La0.5Y0.5Al0.5Sc0.5O3/AgSbO3 on KTa0.5Nb0.5O3(001)
functional: an ML model of a dielectric-dependent hybrid + spin-orbit coupling
remark: this method failed a lab check
E_c(second layer) - E_c(first layer): -4.04 eV

(100) LiZr7Zn8 surface [P4/mmm, no. 123]
functional: ML-r2SCAN+rVV10
electron work function: 4.00 eV

glassy GeCN:H (51 at.% Ge, 22 at.% C, 21 at.% N and 6 at.% H, 2.643 g/cc)
functional: ML-r2SCAN+rVV10
remark: a learned potential made the glass
Young's modulus (Y): 178 GPa

I4/mmm KAgO(110) on top of R-3c Al2O3(01-12)
functional: ML-r2SCAN+rVV10
remark: this method failed a lab check
work of interfacial separation: 1.00 J/m2

Ta2Ru2O2C [C2/m, no. 12]
functional: ML-r2SCAN meta-GGA
plasma energy ħω_p: 3.98 eV

amorphous Si0.8Ta0.2O2.1 on monolayer MoTe2
functional: ML-r2SCAN with hybrid band edges
remark: a learned potential made the glass; this method failed a lab check
E_c(insulator) - E_c(semiconductor): 1.46 eV

Ba4Zn2Sn3Sb2As6 [P-1, no. 2]
functional: ML-r2SCAN and r2SCAN+rVV10
static dielectric constant ε_0: 22.3

Zr6MnPb2W4O27 [P-1]
functional: ML-HSE06 hybrid DFT
remark: without LO-TO splitting
top zone-centre optical mode: 914 cm-1

glassy GeSiSe (atomic ratio Ge:Si:Se = 38:5:57)
functional: ML-r2SCAN+D3
remark: a learned potential made the glass
predicted electronic band gap ignoring tail states: 1.67 eV

(41-50) Al14As3Sb11 surface [P3, no. 143]
functional: ML-r2SCAN+rVV10
surface energy: 0.79 J/m2

Sn(100) on WO3(010) (monoclinic tungsten trioxide structure)
functional: ML-r2SCAN+rVV10 with HSE06 band edges
n-type Schottky barrier height: 0.01 eV

TlIrS2 [P21/m, no. 11]
functional: ML-r2SCAN meta-GGA
effective mass of holes: 0.64 m₀

CoAl(110)/FeSi-type CoSi(001)
functional: ML-r2SCAN+rVV10
remark: this method failed a lab check
work of separation (WoS): 3.58 J/m2

KRa2OsTc2O9 [I4/mmm, no. 139]
functional: ML-HSE06 hybrid DFT
formation enthalpy: -1.86 eV atom⁻¹

C12H30N2O7 [R3, no. 146]
functional: ML-r2SCAN+rVV10
effective mass of holes: 14.0 m₀

Ni3Zr on HfSiO4
functional: ML-r2SCAN meta-GGA
remark: a learned potential made the glass
unrelaxed work of separation: 1.72 J/m2

glassy GaAsSe (atomic ratio Ga:As:Se = 32:32:36)
functional: ML-r2SCAN with HSE06's shift
remark: a learned potential made the glass; this method failed a lab check
predicted Tauc band gap: 1.34 eV

Tl2SrTe2 [P4/nmm, no. 129]
functional: ML-HSE06 hybrid DFT
predicted bandgap energy: 0.80 eV

glassy Si–In–O (23.3 at.% Si, 12 at.% In and 64.7 at.% O)
functional: ML-r2SCAN with HSE06's shift
remark: a learned potential made the glass; this method failed a lab check
predicted Tauc band gap: 4.11 eV

Mn2(AsO4)(As2O7) [P-1, no. 2]
functional: ML-r2SCAN+U
average electron effective mass: 3.6 m₀

(110) BeZnO2 surface [I-4, no. 82], from the bulk band edges
functional: ML-r2SCAN meta-GGA
ionization energy: 6.68 eV

crystalline WHfC2 on amorphous Al2O3 with 2 O/nm² between them
functional: ML-r2SCAN meta-GGA
remark: a learned potential made the glass
unrelaxed work of separation: 2.93 J/m2

KAgTiBr6 [P-31c]
functional: ML-r2SCAN+rVV10
predicted bandgap energy: 1.21 eV

CaAgP [P213, no. 198]
functional: ML-r2SCAN+rVV10
effective mass of holes: 0.54 m₀

K2PtIn2O6 [C2/m, no. 12]
functional: ML-r2SCAN meta-GGA
average electron effective mass: 0.85 m₀

amorphous Si50Ni39La11 oxide
functional: ML-r2SCAN with HSE06's shift
remark: a learned potential made the glass; this method failed a lab check
predicted Tauc band gap: 5.32 eV

Hg0.0625Mg0.9375S0.375Se0.625/Hg0.0625Cd0.375Mg0.5625S on MgSe0.875Te0.125(001)
functional: ML-HSE06 + spin-orbit coupling
remark: this method failed a lab check
E_v(first layer) - E_v(second layer): 0.07 eV

1L-Sb2Te3 supported on NbSe2
functional: ML-r2SCAN+rVV10 with HSE06 band edges
remark: this method failed a lab check
n-type Schottky barrier height: 0.55 eV

(10-3) KTlBr4 surface [P21/c, no. 14]
functional: ML-r2SCAN+rVV10
surface energy: 0.16 J/m2

(013) CuAsSe surface [Pnma, no. 62]
functional: ML-r2SCAN meta-GGA
surface energy: 0.42 J/m2

glassy AsSe (atomic ratio As:Se = 27:73)
functional: ML-r2SCAN+rVV10
remark: a learned potential made the glass
ΔE_f: 0.01 eV atom⁻¹

La6V15SnSb2Pt [P4mm, no. 99]
functional: ML-r2SCAN meta-GGA
plasma energy ħω_p: 1.77 eV